Compound, Space group, Case, Method, Result
Ra3Sr2Ga12CoO24, "Imm2, No. 44", 300 K, ML-r2SCAN, percentage contribution of four-phonon processes to the scattering of heat-carrying phonons 13.3
Zn8Co3Ni4Pd3Pt2, "Pnma, No. 62", -, ML-r2SCAN, average imaginary part of the interband relative permittivity (800–2500 nm) 46.2
LaAg3Se3, "R-3, No. 148", -, ML-r2SCAN and r2SCAN+rVV10, below-bandgap Fresnel reflectance 0.230
KH2VO4, Fdd2, -, ML-r2SCAN, c-axis electron effective mass 8.8 m0
Rh3P11, Cm, -, ML-r2SCAN, maximum energy harvesting figure of merit 0.40 GPa
SrNiIn, "C2/m, No. 12", -, ML-r2SCAN, reflectance at 550 nm 52.3 %
Sc8As4P3O, "R-3m, No. 166", -, ML-r2SCAN, reflectance at 633 nm 38.5 %
ZnIn4Cu, "I422, No. 97", -, ML-r2SCAN, Θ_D 168 K